Note: every value here is a machine-learned estimate of the named method's result; none was calculated or measured. Some random noise has been added.

For a cobalt-on-indium substitution paired with oxygen at an interstitial site (Co_In–Oᵢ) in CuAu-type In₀.₅Ga₀.₅As (compositionally ordered alloy), ML-estimated HSE06 gives the binding energy (positive if they attract) (between neutral defects) as 0.2 eV.
For Sb on O's site next to interstitial Mn in rhombohedral LaAlO3 (R-3c), ML-estimated HSE06 gives the pair binding energy (neutral pair from neutral constituents, energy released on pairing) as 3.4 eV.
The ML-estimated HSE06 result for the binding energy E$_b$ (neutral defects, isolated defects minus complex) of Be on Ti's site next to Zn on Sr's site in tetragonal SrTiO3 (I4/mcm) is 0.57 eV.
Note that the ML-estimated HSE06 binding energy (positive if they attract) (between neutral defects) for interstitial H next to interstitial Zr in 4H-SiC (P63mc) is 2.09 eV.
If ML-estimated HSE06 is used for Sc_i-S_i in tetragonal germanium dioxide, the resulting pair binding energy for neutral defects (> 0 is attractive) is about 2.4 eV.
